{"compound": "LaYGe", "space_group": "P4/nmm", "method": "ML-r²SCAN+rVV10", "reflectivity at the bottom of the spectral dip [%]": 43.2}
{"compound": "tetragonal MnCoIr2", "space_group": "P4/mmm", "method": "ML-r2SCAN meta-GGA", "reflectivity at the bottom of the spectral dip [%]": 61.8}
{"compound": "Y6CS5", "space_group": "C2/m", "method": "ML-r2SCAN meta-GGA", "reflectivity at the bottom of the spectral dip [%]": 8.8}
{"compound": "cubic Sc2NiGa6", "space_group": "Fm-3m", "method": "ML-r2SCAN meta-GGA", "reflectivity at the bottom of the spectral dip [%]": 53.2}
{"compound": "orthorhombic Mg2Ge3Pt9Au", "space_group": "Pnma", "method": "ML-r2SCAN meta-GGA", "reflectivity at the bottom of the spectral dip [%]": 54.1}
{"compound": "tetragonal Ba2Pd3CuGa4", "space_group": "P-4m2", "method": "ML-r2SCAN meta-GGA", "reflectivity at the bottom of the spectral dip [%]": 47.4}
{"compound": "monoclinic Ca5Ir2", "space_group": "C2/c", "method": "ML-r2SCAN meta-GGA", "reflectivity at the bottom of the spectral dip [%]": 43.4}
{"compound": "orthorhombic Zr3In4As24Rh12", "space_group": "P212121", "method": "ML-r²SCAN+rVV10", "reflectivity at the bottom of the spectral dip [%]": 46.6}
{"compound": "EuPtB", "space_group": "P213", "method": "ML-r2SCAN meta-GGA", "reflectivity at the bottom of the spectral dip [%]": 41.0}
{"compound": "Ba2Sr3Ga2", "space_group": "C2/m", "method": "ML-r2SCAN meta-GGA", "reflectivity at the bottom of the spectral dip [%]": 42.6}
{"compound": "tetragonal YCoNiSi2", "space_group": "I-4m2", "method": "ML-r2SCAN meta-GGA", "reflectivity at the bottom of the spectral dip [%]": 36.5}
{"compound": "monoclinic HfTi5Cu4", "space_group": "P21", "method": "ML-r2SCAN meta-GGA", "reflectivity at the bottom of the spectral dip [%]": 49.9}
{"compound": "orthorhombic Sc5Ga7Co9", "space_group": "Pnma", "method": "ML-r2SCAN meta-GGA", "reflectivity at the bottom of the spectral dip [%]": 48.2}
{"compound": "NbRhNiAu", "space_group": "I-4m2", "method": "ML-r2SCAN meta-GGA", "reflectivity at the bottom of the spectral dip [%]": 56.0}
{"compound": "hexagonal Yb2NdAg3Sn3", "space_group": "P63mc", "method": "ML-r2SCAN meta-GGA", "reflectivity at the bottom of the spectral dip [%]": 46.0}
{"compound": "Sm3Y2Pt2Pb", "space_group": "I-42m", "method": "ML-r2SCAN meta-GGA", "reflectivity at the bottom of the spectral dip [%]": 40.2}
{"compound": "hexagonal HfTa6Sn6", "space_group": "P6/mmm", "method": "ML-r2SCAN meta-GGA", "reflectivity at the bottom of the spectral dip [%]": 45.5}
{"compound": "Ti7SnRh4S16", "space_group": "C2/m", "method": "ML-r2SCAN meta-GGA", "reflectivity at the bottom of the spectral dip [%]": 34.0}
{"compound": "orthorhombic MgTaZn2Co2Pd", "space_group": "Cmcm", "method": "ML-r2SCAN meta-GGA", "reflectivity at the bottom of the spectral dip [%]": 51.9}
{"compound": "hexagonal Y2Mo6Sn3", "space_group": "P-62m", "method": "ML-r2SCAN meta-GGA", "reflectivity at the bottom of the spectral dip [%]": 50.6}
{"compound": "hexagonal Sr4Zn2GaSi5", "space_group": "P-6m2", "method": "ML-r2SCAN meta-GGA", "reflectivity at the bottom of the spectral dip [%]": 32.0}
{"compound": "cubic ScCoNiIn", "space_group": "F-43m", "method": "ML-r2SCAN meta-GGA", "reflectivity at the bottom of the spectral dip [%]": 40.2}
{"compound": "AlW2Ir3", "space_group": "Pmmm", "method": "ML-r2SCAN meta-GGA", "reflectivity at the bottom of the spectral dip [%]": 52.3}
{"compound": "monoclinic Ba6PdSi", "space_group": "C2/m", "method": "ML-r²SCAN+rVV10", "reflectivity at the bottom of the spectral dip [%]": 35.6}